{"compound": "Al3P", "space_group": "Pnma", "system": "(101) surface plane", "method": "ML-r2SCAN", "surface energy [J/m²]": 0.77}
{"compound": "CdZn(SCP)4", "space_group": "P2_1/m", "method": "ML-r2SCAN", "mean electron effective mass [electron masses]": 1.31}
{"compound": "Sr4TiO6", "space_group": "R-3c", "system": "O migration by the vacancy mechanism, charge: -2, path: the easiest", "method": "ML-HSE06 on a learned potential's paths", "migration barrier [eV]": 0.59}
{"compound": "GdMnSiNi3O8", "space_group": "P1", "method": "ML-r2SCAN+U, with HSE06's ε∞", "static dielectric constant": 12.4}
{"compound": "Rb2MoO2Se2", "space_group": "C2/c", "method": "ML-r2SCAN+rVV10", "remark": "without LO-TO splitting", "highest zone-center phonon frequency [cm⁻¹]": 900}
{"compound": "lead carbonate", "space_group": "R3m", "system": "missing O atom (v_O), in the growth that favours it most", "method": "ML-r2SCAN with HSE06 band edges", "remark": "further charges may be stable", "formation energy with Fermi level in mid gap [eV]": 1.50}
{"compound": "RbErS2(10-11) [R-3m]/InSe(0001) [P6_3/mmc] stack", "method": "ML-r2SCAN+rVV10 with HSE06 band edges", "remark": "4f levels left out", "valence offset (film less substrate) [eV]": 0.25}
{"compound": "PdGa5–Si(001) interface", "method": "ML-r2SCAN with HSE06 band edges", "remark": "this method failed a lab check", "electron barrier [eV]": 0.63}
{"compound": "LaMg3(100) [Fm-3m]/BP(100) [F-43m] interface, fit 2", "method": "ML-r2SCAN+rVV10", "remark": "this method failed a lab check", "work of separation [J/m²]": 2.91}
{"compound": "junction between LaAl0.25Sc0.75O3 and LaScO3, strained to AgNbO3 (001)", "method": "an ML model of a dielectric-dependent hybrid+SOC", "remark": "this method failed a lab check", "hole barrier from the first layer into the second [eV]": -0.02}
{"compound": "AlCr3Ge2O10", "space_group": "P4_1", "method": "ML-r2SCAN+U", "remark": "without LO-TO splitting", "highest zone-center phonon frequency [cm⁻¹]": 842}
{"compound": "Ba2La4H12Pt3", "space_group": "P21", "method": "ML-r2SCAN", "static dielectric constant": 21.9}
{"compound": "ZrTcSi", "space_group": "Imma", "system": "(011) surface", "method": "ML-r2SCAN", "surface energy [J/m²]": 2.22}
{"compound": "IrCu8", "space_group": "I4/mmm", "method": "ML-r2SCAN, quasi-harmonic to first order", "mean linear thermal expansion at 300 K by r2SCAN [10⁻⁶/K]": 13.3}
{"compound": "Ti3Au–InGaP2(110) interface", "method": "ML-r2SCAN", "interface energy [J/m²]": -0.39}
{"compound": "CdSn2Te3", "space_group": "P-3m1", "system": "(01-12) surface plane", "method": "ML-r2SCAN+rVV10", "work function [eV]": 4.32}
{"compound": "amorphous Si61B39 oxynitride with 54% N", "method": "ML-r2SCAN+rVV10", "remark": "a learned potential made the glass", "density [g/cm³]": 2.43}
{"compound": "Sc6Zn6Ni3IrPd3", "space_group": "R-3m", "method": "ML-r2SCAN", "plasma frequency [eV]": 3.35}
{"compound": "Hf2Sc6Ti2Si12O41", "space_group": "C2/c", "method": "ML-r2SCAN", "estimated band gap [eV]": 3.59}
{"compound": "TiZn2Se4S", "space_group": "P21/m", "system": "(100) surface, from the bulk band edges", "method": "ML-r2SCAN+rVV10", "ionization potential [eV]": 5.55}
{"compound": "monolayer PdSe2 on Cu(111)", "method": "ML-r2SCAN+rVV10 with HSE06 band edges", "remark": "this method failed a lab check", "electron barrier [eV]": 0.91}
{"compound": "junction between BaHf0.5Sn0.5O3 and Ca0.5Pb0.5HfO3, strained to BaZrO3 (001)", "method": "an ML model of a dielectric-dependent hybrid+SOC", "remark": "this method failed a lab check", "electron barrier from the first layer into the second [eV]": -0.73}
{"compound": "Ca10Te2Se3S5", "space_group": "P-1", "system": "migration of the Ca vacancy, ion charge: 2, path: the easiest", "method": "ML-HSE06 on a learned potential's paths", "migration barrier [eV]": 1.35}
{"compound": "V2Rh2Pd", "space_group": "P4/mbm", "system": "(110) surface plane", "method": "ML-r2SCAN", "work function [eV]": 4.39}
{"compound": "Ca3AsN(110) [Pnma]/BaS3(100) [P-42_1m] stack", "method": "ML-r2SCAN+rVV10 with HSE06 band edges", "valence offset (film less substrate) [eV]": 1.71}
{"compound": "Cs3 Na1 S8 U3", "space_group": "R-3m", "system": "F-on-U substitution, under the most favorable growth conditions for the defect", "method": "ML-r2SCAN+rVV10 with HSE06 band edges", "remark": "further charges may be stable", "formation energy with Fermi level in mid gap [eV]": 2.12}
{"compound": "Rb2PbZn2Se4", "space_group": "C2/m", "method": "ML-r2SCAN+rVV10", "estimated band gap [eV]": 1.65}
{"compound": "Zn0.51Ge0.28Hf0.13Sn0.08O1.49 glass", "method": "ML-r2SCAN+rVV10", "remark": "a learned potential made the glass", "formation energy [eV/atom]": -1.99}
{"compound": "junction between Hg0.3125Cd0.3125Mg0.375Se and Zn0.3125Mg0.6875S0.875Se0.125, strained to GaSb (110)", "method": "ML-HSE06+SOC", "remark": "this method failed a lab check", "hole barrier from the first layer into the second [eV]": 0.51}
{"compound": "Pa5Co3Si2Tc5", "space_group": "P3", "method": "ML-r2SCAN", "bulk modulus [GPa]": 183}
{"compound": "Co7Pd3", "space_group": "Amm2", "method": "ML-r2SCAN", "plasma frequency [eV]": 5.84}
{"compound": "Bi2OS2(001) [P4/nmm]/Bi2TeO5(100) [Aem2] stack", "method": "ML-r2SCAN+rVV10 with HSE06 band edges", "valence offset (film less substrate) [eV]": 0.96}